Surrogate-model predictions

Al(110)/PtSi(100) stack by ML-predicted r2SCAN+rVV10 => W_sep 2.67 J/m²
ScB2(10-11)/TaS3(10-1) stack by ML-predicted r2SCAN+rVV10 => W_sep 1.19 J/m²
Pm-3m TmTl(111) on Pm-3m ThRh3(111) by ML-predicted r2SCAN+rVV10 => W_sep 2.98 J/m²
YCu5(0001)/Y6WO12(10-11) stack by ML-predicted r2SCAN+rVV10 (remark: this method failed a lab check: work of separation) => W_sep 2.13 J/m²
Fm-3m BaO(100) on P21/m TiS3(001) by ML-predicted r2SCAN+rVV10 => W_sep 0.47 J/m²
Rh(001) on top of MnP-structured NiSi(111) by ML-predicted r2SCAN+rVV10 (remark: this method has passed no lab check, and failed one on pairs that react) => W_sep 4.57 J/m²
NdPt2(110)/InSb(110) stack by ML-predicted r2SCAN+rVV10 (remark: this method failed a lab check: work of separation) => W_sep 1.88 J/m²
TiP2S6(100)/ZnO(11-20) stack by ML-predicted r2SCAN+rVV10 => W_sep 0.4 J/m²
Hf5Ge3(0001)/Pt3Ge2(100) stack by ML-predicted r2SCAN+rVV10 => W_sep 4.43 J/m²
La(111) on top of FeB-structured HfSi(111) by ML-predicted r2SCAN+rVV10 (remark: this method has passed no lab check, and failed one on pairs that react) => W_sep 2.52 J/m²
SmRh(110)/ZnTe(110) stack by ML-predicted r2SCAN+rVV10 (remark: this method failed a lab check: work of separation) => W_sep 1.52 J/m²
Zr2InN(0001)/WSe2(0001) stack by ML-predicted r2SCAN+rVV10 (remark: this method failed a lab check: work of separation) => W_sep 1.79 J/m²
SrAg5(0001)/Ge2Sb2Te5(0001) stack by ML-predicted r2SCAN+rVV10 (remark: this method failed a lab check: work of separation) => W_sep 0.98 J/m²
P-4m2 Ga2AsP(112) [zincblende (110)] on F-43m GaAs(110) by ML-predicted r2SCAN+rVV10 => W_sep 1.81 J/m²
Pa(101)/Cs2PbCl6(100) stack by ML-predicted r2SCAN+rVV10 (remark: this method failed a lab check: work of separation) => W_sep 1.6 J/m²
Fe(100)/RuO2(110) stack by ML-predicted r2SCAN+rVV10 => W_sep 3.16 J/m²